Machine-learning estimates, not calculations

| formula | functional | remark | interfacial work of separation [J m-2] |
|---|---|---|---|
| TiTe₂(0001) [P-3m1]/Ti₂AlN(0001) [P6₃/mmc] interface | ML-estimated r2SCAN+rVV10 | - | 2.19 |
| MgMoO₄(110) [C2/m]/CuInSe₂(110) [I-42d] interface | ML-estimated r2SCAN+rVV10 | - | 0.36 |
| Nb₃Si(100) [P4₂/n]/NbB(010) [Cmcm] interface | ML-estimated r2SCAN+rVV10 | - | 4.42 |
| Mo₅Ge₃(110) [I4/mcm]/Cu₃VSe₄(110) [P-43m] interface | ML-estimated r2SCAN+rVV10 | this method failed a lab check: work of separation | 1.8 |